These calculated values have been blurred a little, so none is exact.

We consider interstitial H paired with Al at the Hf position in polar orthorhombic HfO2 (Pca21), for which the approximate HSE06 binding energy (positive if they attract) (between neutral defects) is 6.0 eV.
Estimated binding energy (positive if they attract) (between neutral defects) for a Zn monovacancy paired with Mg at the Zn position in InGaZnO4 (P2/m, ordered arrangement of the alloy atoms) (remark: the host may rearrange around Mg_Zn–v_Zn(0); the host may rearrange around v_Zn(0)) (approximate HSE06): -0.08 eV.
In this work, the binding energy (positive if they attract) (between neutral defects) for Y at the Al position paired with Hf at the Al position in 2H-AlN at the approximate HSE06 level is about 0.1 eV.
Note on Mg at the B position paired with Be at the B position in c-BN: binding energy (positive if they attract) (between neutral defects) with approximate HSE06 is about 1.03 eV.
With exchange and correlation described by approximate HSE06, the binding energy (positive if they attract) (between neutral defects) for Sn at the Ga position paired with As at the N position in α-GaN is about -0.38 eV.
According to approximate HSE06, the binding energy (positive if they attract) (between neutral defects) for S at the O position paired with Al at the Zn position in wurtzite ZnO (P63mc) equals about -0.4 eV.
Approximate HSE06 predicts the binding energy (positive if they attract) (between neutral defects) for a Zn monovacancy paired with Cu at the Zn position in wurtzite ZnO to be about 0.04 eV.
In approximate HSE06, the binding energy (positive if they attract) (between neutral defects) associated with a vacancy of Sc next to interstitial H in cubic Sc2O3 (Ia-3) is 5.61 eV.
Result for Al at the Zr position paired with Al at the Zr position in ordered Hf0.5Zr0.5O2 (Pc, ordered arrangement of the alloy atoms) (remark: the host may rearrange around Al_Zr–Al_Zr(0)), approximate HSE06 level, binding energy (positive if they attract) (between neutral defects): 1.47 eV.
Estimated binding energy (positive if they attract) (between neutral defects) for F at the C position paired with Al at the Si position in 4H-SiC (P63mc) (approximate HSE06): 4.5 eV.
Applied to interstitial O paired with substitutional Sb in c-Si, approximate HSE06 gives the binding energy (positive if they attract) (between neutral defects) as -0.1 eV.
The approximate HSE06 number for the binding energy (positive if they attract) (between neutral defects) of interstitial F paired with Al at the Ga position in InGaZnO4 (P2/m, ordered arrangement of the alloy atoms) (remark: Al_Ga–F_i can rearrange into a lower defect; F_i can rearrange into a lower defect) is -0.39 eV.
Checked the approximate HSE06 binding energy (positive if they attract) (between neutral defects) for F on O's site next to a vacancy of Si in HfSiO4 (I41/amd) (remark: the host may rearrange around F_O–v_Si(0); F_O–v_Si can rearrange into a lower defect; v_Si(0) can rearrange into a lower defect; v_Si can rearrange into a lower defect) and got 6.45 eV.
Note on Al at the Zn position paired with Al at the Zn position in zinc blende ZnSe: binding energy (positive if they attract) (between neutral defects) with approximate HSE06 is -0.8 eV.
For the binding energy (positive if they attract) (between neutral defects) of Hf on In's site next to interstitial O in InGaZnO4 (P2/m, an ordered alloy), approximate HSE06 yields about 0.8 eV.
The predicted binding energy (positive if they attract) (between neutral defects) for P on C's site next to a vacancy of C in 4H-SiC (P63mc), using approximate HSE06, is about 1.51 eV.
Q: What is the approximate HSE06 binding energy (positive if they attract) (between neutral defects) for C at the O position paired with C at the O position in ferroelectric orthorhombic HfO2 (remark: a level of C_O–C_O may be missing)? A: about 4.70 eV.
